Neural-network predictions for materials that may not exist (not calculations).

When Cu₃TaSe₄ (100) [P4̄3m] covered by NbN (101̄0) [P6̄m2] is calculated with ML-r2SCAN+rVV10 with HSE06 band edges (remark: this method failed a lab check), the Schottky barrier Φ_n is 1.9 eV. We ran ML-r2SCAN+rVV10 with HSE06 band edges on Li₂O (111) [Fm3̄m] covered by ScGe₂ (010) [Cmcm] (remark: this method failed a lab check) and found that its Schottky barrier Φ_n is 3.7 eV. When Fm-3m HoAs(100) on P63mc AlN(10-10) is calculated with ML-r2SCAN+rVV10 with HSE06 band edges (remark: this method failed a lab check; 4f levels left out), the Schottky barrier Φ_n is 2.8 eV. When BaBr₂ (100) [Pnma] covered by ZrNi₃ (0001) [P6₃/mmc] is calculated with ML-r2SCAN+rVV10 with HSE06 band edges (remark: this method failed a lab check), the Schottky barrier Φ_n is 1.8 eV. We ran ML-r2SCAN+rVV10 with HSE06 band edges on Fm-3m Rh(111) on R-3m KDyS2(0001) (remark: this method failed a lab check; 4f levels left out) and found that its Schottky barrier Φ_n is 2.9 eV. When SrTiO₃ (100) [Pm3̄m] covered by Ni₃B (010) [Pnma], coincidence cell 2 is calculated with ML-r2SCAN+rVV10 with HSE06 band edges (remark: this method failed a lab check), the Schottky barrier Φ_n is 0.5 eV. When Si₃N₄ (101̄0) [P6₃/m] covered by Cr₃C₂ (001) [Pnma], coincidence cell 2 is calculated with ML-r2SCAN+rVV10 with HSE06 band edges (remark: this method failed a lab check), the Schottky barrier Φ_n is 3.5 eV. When CuAlSe₂ (101) [I4̄2d] covered by YPt₃ (100) [Pm3̄m] is calculated with ML-r2SCAN+rVV10 with HSE06 band edges (remark: this method failed a lab check), the Schottky barrier Φ_n is 1.3 eV.